Estimates for ideal, clean interfaces

## V$_{3}$B$_{4}$ (112) (Immm) with a Mg (0001) (P6$_{3}$/mmc) overlayer
ML-estimated r2SCAN+rVV10 results
work of separation per unit area: 2.5 J/m^2

## Ta$_{3}$N$_{5}$ (001) (Cmcm) with an InNbO$_{4}$ (110) (P2/c) overlayer
ML-estimated r2SCAN+rVV10 results
work of separation per unit area: 2.7 J/m^2

## Fm-3m ScS(100) on Imm2 Cu2SnTe3(010)
ML-estimated r2SCAN+rVV10 results
work of separation per unit area: 0.6 J/m^2

## MgB$_{2}$ (10$\bar{1}$1) (P6/mmm) with a Tm (10$\bar{1}$0) (P6$_{3}$/mmc) overlayer
ML-estimated r2SCAN+rVV10 results
work of separation per unit area: 2.9 J/m^2

## Ag (100) (Fm$\bar{3}$m) with a Pd$_{4}$Se (110) (P$\bar{4}$2$_{1}$c) overlayer
ML-estimated r2SCAN+rVV10 results
work of separation per unit area: 2.9 J/m^2

## Pt$_{2}$Si (112) (I4/mmm) with a Ru$_{2}$B$_{3}$ (10$\bar{1}$2) (P6$_{3}$/mmc) overlayer
ML-estimated r2SCAN+rVV10 results
work of separation per unit area: 3.2 J/m^2

## Ca(001) on Na2O(111) (antifluorite structure)
ML-estimated r2SCAN+rVV10 results
remark: this method failed a lab check: a work of adhesion's change between two substrates
interface separation energy: 0.4 J/m^2

## Sn (100) (I4$_{1}$/amd) with a Ti$_{4}$O$_{5}$ (101) (I4/m) overlayer
ML-estimated r2SCAN+rVV10 results
work of separation per unit area: 2.3 J/m^2

## GeO$_{2}$ (10$\bar{1}$1) (P3$_{1}$21) with a Na$_{2}$HgO$_{2}$ (001) (I4/mmm) overlayer
ML-estimated r2SCAN+rVV10 results
work of separation per unit area: 1.1 J/m^2

## In (001) (I4/mmm) with a Ti (10$\bar{1}$0) (P6$_{3}$/mmc) overlayer
ML-estimated r2SCAN+rVV10 results
work of separation per unit area: 3 J/m^2

## CsICl$_{2}$ (11$\bar{2}$0) (R$\bar{3}$m) with a ZrS$_{2}$ (0001) (P$\bar{3}$m1) overlayer
ML-estimated r2SCAN+rVV10 results
work of separation per unit area: 0.2 J/m^2

## TiAl-terminated antiperovskite-type Ti$_{3}$AlN (111) covered by CuAu (101)
ML-estimated r2SCAN+rVV10 results
remark: this method has passed no lab check, and failed one on pairs that react
interface separation energy: 3.7 J/m^2